Surrogate-model predictions (not simulated directly):

| Formula | Functional | Unrelaxed work of adhesion [J m-2] |
|---|---|---|
| Fe(100)/single-layer WS2 | ML-r²SCAN+rVV10 | 1.12 |
| RuO2(110)/single-layer BiOI | ML-r²SCAN+rVV10 | 0.39 |
| Cu(111)/single-layer PdSe2 | ML-r²SCAN+rVV10 | 1.87 |
| Pd(100)/single-layer WSSe (S side down) | ML-r²SCAN+rVV10 | 1.50 |
| monolayer antimonene on Zr(0001) | ML-r²SCAN+rVV10 | 2.39 |
| TiN(110)/single-layer MoSe2 | ML-r²SCAN+rVV10 | 1.19 |
| Ir(100)/single-layer SnSe2 | ML-r²SCAN+rVV10 | 4.84 |
| Ir(110)/single-layer GaTe | ML-r²SCAN+rVV10 | 1.65 |
| Sb(01-12)/single-layer Sb2Te3 | ML-r²SCAN+rVV10 | 0.37 |
| NiAl(110)/single-layer MoSi2N4 | ML-r²SCAN+rVV10 | 0.33 |
| NbN(100)/single-layer InSe | ML-r²SCAN+rVV10 | 1.52 |
| Nb(110)/single-layer MoS2 | ML-r²SCAN+rVV10 | 2.29 |
| Cu(100)/single-layer ZrSe3 | ML-r²SCAN+rVV10 | 1.57 |
| Pd(111)/single-layer SnSe2 | ML-r²SCAN+rVV10 | 2.02 |
| NiTe2/single-layer HfSe2 | ML-r²SCAN+rVV10 | 0.28 |
| NbSe2/single-layer WSe2 | ML-r²SCAN+rVV10 | 0.32 |
| Re(10-10)/single-layer ZrS2 | ML-r²SCAN+rVV10 | 2.69 |
| Ta2Se/single-layer Bi2Te3 | ML-r²SCAN+rVV10 | 0.30 |
| ZrSiTe/single-layer GaTe | ML-r²SCAN+rVV10 | 0.24 |
| AuIn2(111)/single-layer MoSi2N4 | ML-r²SCAN+rVV10 | 0.29 |
| monolayer ZrNCl on TaN(110) | ML-r²SCAN+rVV10 | 1.57 |
| Ca2N/single-layer SnS | ML-r²SCAN+rVV10 | 2.32 |
| Cr(110)/single-layer GeSe | ML-r²SCAN+rVV10 | 4.43 |
| Pd(100)/single-layer MoSe2 | ML-r²SCAN+rVV10 | 1.46 |